Estimates, from a fitted model

Columns: ML-estimated Debye θ [kelvins]; ML-estimated H_V [GPa]
TaFe1.1316Mg0.0984Te3 [P21/m, No. 11]: 180 2.29
YSnP: 300 3.91
ZrPb2: 190 1.78
Pb2InRuO6 [P21/c, No. 14]: 310 5.8
Li2Pr2GeO6: 450 7.6
Sb2Ir3.43Cl0.07S2: 230 6.1
MnBr0.2F1.8: 360 2.04
Pr0.23Sc0.77MnSi [Pnma]: 440 7.1
Eu0.93La0.07Pd3 [Pm-3m, No. 221]: 230 2.52
MgGaPO: 470 7.6
SrSn2Sb2: 200 1.95
SbGeAsO4: 280 4.05
K2Yb10Y6HgO26: 400 8.8
Mo0.48Mn4.52SiB2 [I4/mcm, No. 140]: 600 12.3
Ce3Si4Ni29B10: 420 10.3
CeEr3InSn3Au4: 230 3.81
Pd0.99Se0.2Te0.2Bi0.61 [P63/mmc, No. 194]: 160 2.31
PrV6Sn6: 390 5.3
La7Fe3: 150 1.50
CuRh2Se3.8Te0.2: 190 3.17
CeCd0.56Mg0.14Sb2: 200 2.83
ScPdP: 390 6.0
Co3SnSb6O20: 510 9.0
Nb20.4Ru5.6Fe0.1Ge3.9 [P42/mnm, No. 136]: 410 9.8